Estimates from a network trained on simulations for known or invented materials (not simulated directly):

Calculations on Ca8SnPt7F34 [P3m1] with ML-r2SCAN yield a mean phonon frequency of 262 cm-1.
With ML-r2SCAN, we obtain for Ga4Sb3P [Fm-3m] a mean phonon frequency of 152 cm-1.
With ML-r2SCAN, we obtain for CaNi4Ge2 [P42/mnm] a mean phonon frequency of 182 cm-1.
Calculations on Ba2SbSe [R3m] with ML-r2SCAN yield a mean phonon frequency of 87 cm-1.
With ML-r2SCAN, we obtain for CoAl12 [Im-3] a mean phonon frequency of 242 cm-1.
With ML-r2SCAN+rVV10, we obtain for Sr3SbP [P6_3/mmc] a mean phonon frequency of 125 cm-1.
With ML-r2SCAN, we obtain for ScSbTe3 [Pnma] a mean phonon frequency of 114 cm-1.
With ML-r2SCAN, we obtain for Sr8Gd14Ge4O37 [Fd-3m] a mean phonon frequency of 301 cm-1.
With ML-r2SCAN, we obtain for Mg3P6Pd4Br8 [C2] a mean phonon frequency of 195 cm-1.
Calculations on Na2Zn11S12 [P-4m2] with ML-r2SCAN+rVV10 yield a mean phonon frequency of 203 cm-1.
Calculations on GdMoO4F [P2_1/c] with ML-r2SCAN yield a mean phonon frequency of 351 cm-1.
Calculations on Ca3NF3 [P21/m] with ML-r2SCAN yield a mean phonon frequency of 261 cm-1.